InAgGePtSe<sub>6</sub> (P-6, no. 174), 300 K by ML-r2SCAN+rVV10 => κ<sub>L</sub> (isotopically pure) 2.52 W m⁻¹ K⁻¹
CaTeS<sub>2</sub> (Pm, no. 6) by ML-r2SCAN+rVV10 => Tr(κ<sub>L</sub>)/3 of the isotopically pure material at room temperature (BTE, r2SCAN functional) 1.80 W m⁻¹ K⁻¹